Machine-learning estimates, not calculations

## α-Al2O3 (R-3c), interstitial H atom and Sb occupying one Al site side by side
surrogate HSE06 results
binding energy (attraction positive) for Sb_Al(-2) + H_i(-1) → Sb_Al–H_i(-3): -0.04 eV

## rhombohedral LaAlO3 (R-3c), nearest-neighbour configuration of the Al vacancy and Al substituting for La
surrogate HSE06 results
binding energy (positive if they attract) (between neutral defects): 0.66 eV